{"compound": "In0.3125Al0.3125Ga0.375As0.625Sb0.375/In0.875Al0.125As on InAs0.8Sb0.2(001)", "method": "ML-HSE06+SOC", "remark": "this method failed a lab check", "band offset CBM(In0.875Al0.125As) − CBM(In0.3125Al0.3125Ga0.375As0.625Sb0.375) [eV]": -0.42}